Surrogate-model predictions

## Hf0.5Zr0.5O2 in hafnia's polar orthorhombic form, with Hf and Zr in alternate (001) planes, Ca on Hf's site next to Na on Zr's site
estimated HSE06 results
binding energy (positive if they attract) (Ca_Hf(0) + Na_Zr(+1) → Ca_Hf–Na_Zr(+1)): 1.09 eV

## rutile SnO2, F in place of one O atom next to a Si_Sn substitution
surrogate HSE06 results
binding energy associated with F_O(+1) + Si_Sn(+1) → F_O–Si_Sn(+2): 0.06 eV

## AlAs (space group F-43m), migration of interstitial He, zinc-blende, charge +2
ML-predicted r2SCAN results
migration barrier: 0.93 eV

## α-quartz SiO2, Be at a site normally held by Si immediately neighbouring substitutional C on the Si site
ML-estimated HSE06 results
association energy for Be_Si(-2) + C_Si(0) → Be_Si–C_Si(-2): 0.34 eV

## HfO2 (space group Pca21), complex of the Li interstitial and the C-on-O substitution at nearest-neighbour separation
ML-predicted HSE06 results
stabilization energy of the pair in C_O(-2) + Li_i(+1) → C_O–Li_i(-1): 0.84 eV

## diamond-cubic Ge, vacancy of Ge next to interstitial Mn
ML-HSE06 results
binding energy for v_Ge(-1) + Mn_i(+1) → v_Ge–Mn_i(0): 2.44 eV

## wurtzite ZnO, nearest-neighbour configuration of Cl substituting for O and a single C atom replacing O
ML-estimated HSE06 results
remark: shallow levels aren't counted
ε(+3/+1) above the valence band maximum: 0.36 eV

## SiGe, ordered as zinc blende (the real alloy is random), Be on Si's site next to O on Si's site
ML-predicted HSE06 results
complex binding energy for total charge -1: 0.74 eV

## bixbyite In2O3, Mo_In-Sc_In pair
estimated HSE06 results
energy released by the reaction Mo_In(+2) + Sc_In(0) → Mo_In–Sc_In(+2): 0.12 eV

## rutile GeO2, nearest-neighbor pair of nitrogen in place of one oxygen atom and substitutional barium on the germanium sublattice
surrogate HSE06 results
remark: shallow levels aren't counted
transition level above valence band (+3/+1): 1.13 eV

## sinoite (Si2N2O), complex of substitutional aluminum on the silicon sublattice and an extra, interstitial copper atom
ML-estimated HSE06 results
Fermi-level-dependent binding energy at mid-gap: 1.12 eV

## 4H-SiC (space group P63mc), complex of an oxygen atom occupying a carbon site and antimony at a silicon site
ML-estimated HSE06 results
stabilization energy of the pair in O_C(+1) + Sb_Si(+1) → O_C–Sb_Si(+2): 0.32 eV

## crystalline InGaZnO4, with Ga and Zn ordered in rows, S_O-Zr_Zn complex
ML-estimated HSE06 results
binding energy for E_F pinned at the valence band's top: -2.03 eV

## monoclinic ZrO2 (space group P21/c), complex of a scandium atom occupying a zirconium site and a C_i interstitial
estimated HSE06 results
binding energy (positive if they attract) (Sc_Zr(-1) + C_i(+1) → Sc_Zr–C_i(0)): 0.59 eV

## α-Al2O3, Ga substituting for Al next to La on the Al site
ML-predicted HSE06 results
neutral binding energy: 0.1 eV

## zinc-blende InP, P at a site normally held by In with the W-on-In substitution as its nearest neighbour
estimated HSE06 results
binding energy, neutral complex from neutral partners: 0.64 eV

## cubic GaAs, nearest-neighbor pair of Na substituting for Ga and Cu replacing a Ga atom
estimated HSE06 results
binding energy for all-neutral constituents: 0.52 eV

## hexagonal La2O3, C on interstitial sites in charge state +2
ML-predicted r2SCAN results
long-range migration barrier: 1.44 eV

## wurtzite GaN, substitutional Se on the N site adjacent to Al occupying one Ga site
surrogate HSE06 results
binding energy with pair and constituents neutral: -0.09 eV

## CaF2 (space group Fm-3m), titanium substituting for calcium next to a cobalt interstitial
ML-HSE06 results
remark: shallow levels aren't counted
energy of the +3/+2 transition below the conduction band bottom: 5.63 eV

## diamond cubic Si (space group Fd-3m), In-on-Si substitution next to a single Ag atom replacing Si
surrogate HSE06 results
fixed-charge binding energy (q = +1): 1.41 eV

## h-BN, complex of aluminum at a boron site and an extra, interstitial potassium atom
ML-predicted HSE06 results
stabilization energy of the pair in Al_B(-2) + K_i(+1) → Al_B–K_i(-1): 3.38 eV

## wurtzite BeO, complex of a B atom occupying a Be site and a N_i interstitial
surrogate HSE06 results
association energy for B_Be(+1) + N_i(+2) → B_Be–N_i(+3): -0.9 eV

## cubic Y2O3 (space group Ia-3), first-neighbour pair formed by La occupying one Y site and La on the Y sublattice
ML-predicted HSE06 results
association energy for La_Y(-1) + La_Y(-1) → La_Y–La_Y(-2): 0.05 eV

## β-Ga2O3, O_i defect immediately neighbouring Li at a site normally held by Ga
ML-estimated HSE06 results
binding energy (positive if they attract) (Li_Ga(-2) + O_i(0) → Li_Ga–O_i(-2)): 0.6 eV

## zinc-blende CdTe, Al substituting for Cd adjacent to one Mg atom in place of a host Cd atom
ML-predicted HSE06 results
binding energy (positive if they attract) (Al_Cd(+1) + Mg_Cd(0) → Al_Cd–Mg_Cd(+1)): 0.06 eV

## cubic BAs (space group F-43m), As_B-Mn_i complex
ML-estimated HSE06 results
remark: shallow levels aren't counted
location of ε(+2/+1) above the valence band edge: 0.45 eV

## zinc-blende ZnTe, one Ca atom in place of a host Zn atom and one H atom in an interstitial position side by side
ML-estimated HSE06 results
remark: shallow levels aren't counted
CBM-referenced depth of ε(+1/-1): 1.06 eV

## ceria (CeO2), 1NN complex of Sn on the Ce sublattice with a single Mo atom replacing Ce
ML-HSE06 results
association energy for Mo_Ce(0) + Sn_Ce(0) → Mo_Ce–Sn_Ce(0): 0.17 eV

## wurtzite AlN (space group P63mc), substitutional Sn on the Al site paired with substitutional Zr on the Al site at nearest-neighbour distance
surrogate HSE06 results
stabilization energy of the pair in Sn_Al(-1) + Zr_Al(-1) → Sn_Al–Zr_Al(-2): 1.03 eV

## antiferrodistortive SrTiO3, Ga-on-O substitution immediately neighbouring a single Al atom replacing Ti
estimated HSE06 results
remark: shallow levels aren't counted
transition level above valence band (+5/+4): 0.3 eV

## zircon-type ZrSiO4, complex of B replacing a Zr atom and Cu in place of one Zr atom
surrogate HSE06 results
binding energy (positive if they attract) (B_Zr(+1) + Cu_Zr(0) → B_Zr–Cu_Zr(+1)): 1.19 eV